At the ML-DFT-r2SCAN level, Ca8Ge7SbO24 (P-1) shows a Poisson's ratio (μ) of 0.267.
At the ML-DFT-r2SCAN level, Cu<sub>2</sub>Ga<sub>3</sub>Mo (P-4m2, #115) shows a Poisson's ratio (μ) of 0.295.
According to ML-r²SCAN+rVV10, La6Te2AsP2Pt (C2/m) has a Poisson's ratio (μ) of 0.284.
According to ML-DFT-r2SCAN, AsHoNiSb<sub>3</sub>Sc<sub>2</sub> (Imm2, #44) has a Poisson's ratio (μ) of 0.270.
According to ML-DFT-r2SCAN, Ac<sub>5</sub>SSi<sub>3</sub> (P6<sub>3</sub>/mcm, #193) has a Poisson's ratio (μ) of 0.261.
According to ML-DFT-r2SCAN, Mo<sub>2</sub>S<sub>4</sub>Ta (C2/m, #12) has a Poisson's ratio (μ) of 0.249.
At the ML-DFT-r2SCAN level, Na4MoPbO8 (P1) shows a Poisson's ratio (μ) of 0.290.
At the ML-r²SCAN+rVV10 level, PSc<sub>4</sub>SeTe<sub>2</sub> (P2/m, #10) shows a Poisson's ratio (μ) of 0.238.
At the ML-DFT-r2SCAN level, Fe<sub>12</sub>Ge<sub>9</sub>YYb<sub>3</sub> (P4<sub>2</sub>/mnm, #136) shows a Poisson's ratio (μ) of 0.277.
According to ML-DFT-r2SCAN, As<sub>5</sub>Hf<sub>2</sub>In<sub>2</sub>Lu<sub>3</sub>Si<sub>10</sub>Zr<sub>3</sub> (C2/m, #12) has a Poisson's ratio (μ) of 0.224.
According to ML-r²SCAN+U, BaBi<sub>2</sub>O<sub>7</sub>Pt<sub>3</sub> (R3m, #160) has a Poisson's ratio (μ) of 0.365.
At the ML-DFT-r2SCAN level, Ba2Mg2NpPaF14 (P21/c) shows a Poisson's ratio (μ) of 0.310.
According to ML-DFT-r2SCAN, Ti3Nb6Sn3C4 (P4/m) has a Poisson's ratio (μ) of 0.291.
According to ML-DFT-r2SCAN, Na<sub>2</sub>SnZn (Fm-3m, #225) has a Poisson's ratio (μ) of 0.254.
According to ML-DFT-r2SCAN, Cr<sub>2</sub>Sc<sub>3</sub>Si<sub>6</sub> (P2/m, #10) has a Poisson's ratio (μ) of 0.191.
At the ML-r²SCAN+rVV10 level, AuBa<sub>8</sub>Pd<sub>3</sub> (R-3m, #166) shows a Poisson's ratio (μ) of 0.305.
At the ML-DFT-r2SCAN level, ScSrSb (P21/m) shows a Poisson's ratio (μ) of 0.243.
According to ML-r²SCAN+U, BiCoLa<sub>2</sub>Nb<sub>3</sub>O<sub>10</sub> (R-3m, #166) has a Poisson's ratio (μ) of 0.328.
At the ML-DFT-r2SCAN level, AgF<sub>5</sub>S (P2, #3) shows a Poisson's ratio (μ) of 0.356.
According to ML-DFT-r2SCAN, Al<sub>4</sub>Nb<sub>3</sub>Sc<sub>2</sub>Ti<sub>2</sub>Zn<sub>3</sub> (P-3m1, #164) has a Poisson's ratio (μ) of 0.257.
At the ML-DFT-r2SCAN level, AgBi<sub>4</sub>CaPd<sub>3</sub>Ti<sub>3</sub> (P-1, #2) shows a Poisson's ratio (μ) of 0.333.
At the ML-r²SCAN+U level, Ba<sub>2</sub>O<sub>6</sub>SnV (I4/mmm, #139) shows a Poisson's ratio (μ) of 0.241.
At the ML-DFT-r2SCAN level, VIrAl (P-62m) shows a Poisson's ratio (μ) of 0.292.
According to ML-DFT-r2SCAN, Al<sub>2</sub>In<sub>2</sub>Pd<sub>2</sub>Sr<sub>2</sub>Ti<sub>5</sub> (R3, #146) has a Poisson's ratio (μ) of 0.297.